Rough figures, taken from calculations and perturbed at random.

At the approximate HSE06 level, the bulk-to-interface segregation energy ΔE_seg (Al₀.₂₅Ga₀.₇₅As bulk reference) for Fe_Al or Fe_Ga at the Al₀.₂₅Ga₀.₇₅As/GaAs(001) interface (1.56×10¹⁴ per cm²) is 0.0 eV.
The predicted upper limit on E_mig for 3D diffusion for interstitial Zn (Znᵢ) diffusion in AlN (charge state +2), using approximate r2SCAN, is 1.3 eV.
Checked the approximate r²SCAN+rVV10 ideal work of separation for the rhombohedral Sb(0001)/tetragonal TiAl₃(001) interface and got about 2.05 J/m².
Note that the approximate HSE06 E_b for neutral defects (positive = bound) for a Ga atom occupying a Zn lattice site adjacent to a Li atom occupying a Zn lattice site (Ga_Zn–Li_Zn) in ZnO (remark: a level of Li_Zn(0) may be missing; Li_Zn probably holds its hole too weakly here) is about 2.95 eV.
Going by approximate r2SCAN, the 3D migration barrier for interstitial Zn (Znᵢ) diffusion in Ge (charge state +2) should be about 0.76 eV.
We report the approximate r2SCAN 3D migration barrier for Cl migration by the interstitial mechanism in LaAlO3 (R-3c, rhombohedral, charge -1) (remark: The lowest form's or the saddle's largest moves, in the smaller cell and then in HSE06, add up to over 0.8 Å, so HSE06's value is less sure) as 0.91 eV.
Within the approximate PBE0 approximation, the E_b for C_Si× + S_O× ⇌ (C_Si–S_O)× (positive = bound) for a C atom occupying a Si lattice site adjacent to a S atom occupying an O lattice site (C_Si–S_O) in quartz (SiO₂) (P3₂21, no. 154) (remark: C_Si–S_O can rearrange into a lower defect) takes the value about 1.10 eV.
Note on Se on Si's site next to interstitial Ni in diamond cubic Si (Fd-3m): E_b for Fermi energy at the conduction band edge (positive = bound) with approximate HSE06 is about -0.3 eV.
Going by approximate r²SCAN+rVV10 with HSE06 band edges, the barrier height for electrons going from the bottom layer to the top layer for ZrS3 on GaSe should be -0.8 eV.
Going by approximate HSE06, the migration energy (E_m) parallel to [0 1 0] for interstitial La (Laᵢ) diffusion in θ-Al₂O₃ (C2/m, no. 12, charge state +3) should be 1.6 eV.
The (6−/2−) defect level above the top of the valence band for a F atom occupying an O lattice site adjacent to a Ta atom occupying a Hf lattice site (F_O–Ta_Hf) in ordered Hf₀.₅Zr₀.₅O₂ (Pc, no. 7, an ordered alloy) (remark: F_O–Ta_Hf(-6) may not be converged; some electrons of F_O–Ta_Hf(-6) may be the host's own), according to approximate HSE06, is 5.5 eV.
